Learned estimates of DFT results for real and hypothetical materials (not calculations)

Compound & Theory & Remark & Static dielectric constant \\
\hline
non-crystalline germanium-tellurium-selenium (28 at.% Ge, 58 at.% Te and 14 at.% Se) & ML-r²SCAN & a learned potential made the glass & 22.0 \\